Surrogate-model predictions

Formula; Theory; Remark; Interfacial work of separation [J m⁻²]
cubic SnTe(111) deposited on hexagonal CdSe(0001)A; ML-estimated r2SCAN+rVV10; -; 0.51
layered hexagonal MgMoN2(10-10) deposited on rhombohedral Al4C3(0001); ML-estimated r2SCAN+rVV10; -; 1.68
Fd-3m Ge(111) on Cmcm InI(010); ML-estimated r2SCAN+rVV10; -; 0.76
hexagonal AlB2(0001) deposited on tetragonal Sn(100); ML-estimated r2SCAN+rVV10; -; 1.21
rhombohedral B6As(10-11) deposited on tetragonal CdZnTe2(112) [zincblende (110)]; ML-estimated r2SCAN+rVV10; -; 1.69
bct In(101) deposited on ε-Ni3N(0001); ML-estimated r2SCAN+rVV10; -; 2.99
tetragonal Ta3B2(110) deposited on cubic Ni3Ge(111); ML-estimated r2SCAN+rVV10; -; 4.54
Al(001) on Ta-ended Ta2B(001) (CuAl2 structure); ML-estimated r2SCAN+rVV10; this method has passed no lab check, and failed one on pairs that react; 3.73
P21/m Y2S3(10-1) on R3m KNO3(11-20); ML-estimated r2SCAN+rVV10; -; 0.63
MgCu2-type YPt2(111) deposited on monoclinic Pt3Si(110); ML-estimated r2SCAN+rVV10; -; 4.19
cubic ScSb(100) deposited on L12 ThRh3(111); ML-estimated r2SCAN+rVV10; -; 2.38
A15 Nb3Au(110) deposited on orthorhombic Sc2S3(001); ML-estimated r2SCAN+rVV10; this method failed a lab check: work of separation; 2.25